Estimates from a network trained on simulations for real and hypothetical materials:

[ML-HSE06 with spin–orbit coupling] Si0.0625Ge0.9375/Cd0.6875Mg0.3125S0.75Te0.25 on Ge(001) (remark: this method failed a lab check): electron barrier from the first layer into the second = -0.20 eV
[ML-HSE06 with spin–orbit coupling] Ga₀.₈₇₅In₀.₁₂₅As/InP₀.₆₈₇₅As₀.₃₁₂₅ heterojunction (substrate: In₀.₁₂₅Ga₀.₈₇₅As(001)) (remark: this method failed a lab check): electron barrier from the first layer into the second = -0.10 eV
[ML-HSE06 with spin–orbit coupling] In0.625Ga0.375As0.25P0.75/In0.4375Al0.1875Ga0.375As0.9375Sb0.0625 on InP(001) (remark: this method failed a lab check): electron barrier from the first layer into the second = -0.09 eV
[ML-HSE06 with spin–orbit coupling] In₀.₆₂₅Al₀.₃₇₅As₀.₆₂₅Sb₀.₃₇₅/Ga₀.₈₇₅In₀.₁₂₅Sb heterojunction (substrate: GaSb(001)) (remark: this method failed a lab check): electron barrier from the first layer into the second = 0.21 eV
[ML-HSE06 with spin–orbit coupling] In₀.₇₅Ga₀.₂₅As₀.₅₆₂₅P₀.₄₃₇₅/Al₀.₈₇₅In₀.₁₂₅P heterojunction (substrate: GaAs₀.₅₆₂₅Sb₀.₄₃₇₅(110)) (remark: this method failed a lab check): electron barrier from the first layer into the second = 0.32 eV
[ML-HSE06 with spin–orbit coupling] AlP/Al₀.₄₃₇₅In₀.₅₆₂₅As heterojunction (substrate: InP(001)) (remark: this method failed a lab check): electron barrier from the first layer into the second = 0.19 eV
[ML-HSE06 with spin–orbit coupling] In₀.₃₇₅Al₀.₂₅Ga₀.₃₇₅As₀.₁₈₇₅Sb₀.₈₁₂₅/MgTe₀.₄₃₇₅S₀.₅₆₂₅ heterojunction (substrate: GaSb(001)) (remark: this method failed a lab check): electron barrier from the first layer into the second = 0.63 eV
[ML-HSE06 with spin–orbit coupling] AlAs/Si₀.₇₁₈₇₅Ge₀.₁₈₇₅Sn₀.₀₉₃₇₅ heterojunction (substrate: Si(001)) (remark: this method failed a lab check): electron barrier from the first layer into the second = -0.07 eV